Surrogate-model predictions

2H-WSe2, Sn on W's site next to Ta on W's site by ML-estimated HSE06 => complex binding energy for total charge 0 0.05 eV
bulk 2H-WS2, complex of substitutional Nb on the W sublattice and an extra, interstitial Na atom by ML-estimated HSE06 => Fermi-level-dependent binding energy at mid-gap 0.46 eV
beta-silicon nitride, Ga replacing Si complexed with a vanadium interstitial by ML-predicted HSE06 hybrid DFT (remark: shallow levels aren't counted) => transition level below conduction band (-1/-2) 0.36 eV
4H-SiC, nearest-neighbor pair of a Ga atom occupying a C site and B substituting for Si by ML-predicted HSE06 (remark: shallow levels aren't counted) => location of ε(+1/0) above the valence band edge 0.71 eV
Si2N2O (Cmc21), vacancy of N next to interstitial Co by ML-HSE06 (remark: shallow levels aren't counted) => transition level below conduction band (+3/+2) 6.56 eV
α-Al2O3, Sc_Al substitution paired with a silicon atom occupying an oxygen site by ML-HSE06 (remark: shallow levels aren't counted) => location of ε(-1/-2) above the valence band edge 5.11 eV
o-HfO2 (Pca21), Li on Hf's site next to interstitial O by estimated HSE06 (remark: shallow levels aren't counted) => transition level above valence band (-1/-3) 2.03 eV
ZnSe, interstitial P with charge +5, zinc-blende by ML-estimated r2SCAN => energy barrier for diffusion (excluding formation) 2.26 eV
quartz (SiO2) (P3221), K_Si-S_O pair by ML-HSE06 (remark: shallow levels aren't counted) => +2/+1 level relative to the VBM 2.12 eV
bixbyite Y2O3, complex of an Al atom occupying an Y site and a Mn atom at an interstitial site by estimated HSE06 => complex binding energy, Al_Y(0) + Mn_i(+1) → Al_Y–Mn_i(+1) 0.91 eV
zinc-blende GaP, substitutional As on the Ga site as a nearest neighbour of a single Fe interstitial by estimated HSE06 => binding energy of the pair in charge state +2 -0.01 eV
rhombohedral LaAlO3 (R-3c), nearest-neighbour configuration of a single In atom replacing La and substitutional Cd on the Al site by ML-HSE06 (remark: shallow levels aren't counted) => transition level above valence band (+1/0) 0.52 eV
zinc-blende GaAs (F-43m), complex of barium replacing a gallium atom and a hydrogen interstitial by ML-estimated HSE06 => charge-conserving binding energy for Ba_Ga(-1) + H_i(+1) → Ba_Ga–H_i(0) 0.93 eV
CuAu-I ordered InGaAs2 (P-4m2), interstitial potassium beside silver on the indium site, an ordered alloy by surrogate HSE06 (remark: shallow levels aren't counted) => location of ε(0/-1) above the valence band edge 0.07 eV
wurtzite GaN, first-neighbour pair formed by a single P atom replacing N and the I-on-N substitution by ML-HSE06 (remark: shallow levels aren't counted) => +2/0 level, VBM-referenced 2.89 eV
WC-type TaN, Cu on the N site paired with a N vacancy by ML-estimated r2SCAN => migration enthalpy 4.55 eV